ML estimates

1. Pt, dilute Mn solute: ML-DFT-r2SCAN dissolution energy from the elemental solute -2.15 eV
2. orthorhombic InZnBa (Pnma, #62), Zn and In on each other's sites, charge: 0: ML-DFT-r2SCAN defect formation energy E_form of a closely spaced antisite pair 0.21 eV
3. cubic Ba6SiO8(1 1 0) (Fm-3m, #225): ML-DFT-r2SCAN γ_surf 0.43 J/m^2
4. Zn2Se3O8 (C2/c), interstitial Se: ML-r2SCAN with HSE06 band edges (remark: further charges may be stable) E(0/-) - E_VBM 3.24 eV
5. AlAs0.9375Sb0.0625/In0.125Al0.125Ga0.75As0.8125Sb0.1875 heterostructure, strained to InP (001): ML-HSE06 with spin–orbit coupling (remark: this method failed a lab check) band offset VBM(AlAs0.9375Sb0.0625) − VBM(In0.125Al0.125Ga0.75As0.8125Sb0.1875) -0.50 eV
6. Ta2Re (P-3m1): ML-DFT-r2SCAN plasma frequency ωp 6.09 eV
7. hexagonal InMoNbB2 (P-6m2, #187): ML-r2SCAN+rVV10 formation energy -0.47 eV per atom
8. triclinic Cu9Zn4Mg3CaSr3 (P1, #1): ML-DFT-r2SCAN predicted VBM–CBM gap 0.00 eV
9. melt-quenched amorphous SiB0.069N0.655 (mass density 2.589 g cm⁻³): ML-r2SCAN+rVV10 (remark: a learned potential made the glass) E 171 GPa
10. tetragonal TaRbO3 (P4mm, #99), temperature: 300: ML-DFT-r2SCAN κL (avg., isotopically pure, 300 K, r2SCAN-BTE) 8.0 W/m-K
11. amorphous S98Y2 oxynitride with 27% N: ML-DFT-HSE06 (remark: a learned potential made the glass) predicted band gap Eg including band-tail states 4.12 eV
12. orthorhombic Rb3SI (Pnma, #62): ML-DFT-r2SCAN bulk modulus 12.0 GPa
13. Ba2RaCa2HfSn4 (Cmmm), (010) surface: ML-DFT-r2SCAN work function φ 1.89 eV
14. Ho2Ni2In (Cmmm), (001) surface: ML-DFT-r2SCAN r2SCAN-calculated hydrogen adsorption energy ΔE_H -0.87 eV
15. melt-quenched amorphous NSe (atomic ratio N:Se = 62:38, mass density 2.627 g cm⁻³): ML-DFT-r2SCAN (remark: a learned potential made the glass) static k value 10.4
16. Li2Ag2HfSe4 (C222): ML-r2SCAN+rVV10 hole effective mass 0.85 m0
17. melt-quenched amorphous SiAsSbTe (atomic ratio Si:As:Sb:Te = 7:3:8:82): an ML model of a learned potential density 5.57 g/cm^3
18. tetragonal YPd6Ti(1 1 1) (P4/mmm, #123): ML-DFT-r2SCAN work function φ 4.19 eV
19. triclinic RuIn2KSeO9 (P-1, #2): ML-DFT-r2SCAN (remark: without LO-TO splitting) highest optical phonon frequency at Γ 759 cm^-1
20. Si0.46875Ge0.53125/Si0.53125Ge0.46875 heterostructure, strained to Si0.9375Sn0.0625 (001): ML-HSE06 with spin–orbit coupling (remark: this method failed a lab check) band offset VBM(Si0.46875Ge0.53125) − VBM(Si0.53125Ge0.46875) 0.07 eV
21. SiO2(10-10) [P3_221]/Sr2Ta2O7(010) [Cmcm] junction: ML-r2SCAN+rVV10 with HSE06 band edges band offset VBM(SiO2) − VBM(Sr2Ta2O7) -0.21 eV
22. triclinic In4TeSb3(1 0 0) (P-1, #2): ML-DFT-r2SCAN γ_surf 0.30 J/m^2
23. In0.5Ga0.5As/Cd0.75Mg0.25S heterostructure, strained to In0.5Al0.5As (001): ML-HSE06 with spin–orbit coupling (remark: this method failed a lab check) band offset VBM(In0.5Ga0.5As) − VBM(Cd0.75Mg0.25S) 1.56 eV
24. orthorhombic Co2Sn6Sb3Ir (Immm, #71): ML-DFT-r2SCAN plasma frequency ωp 2.77 eV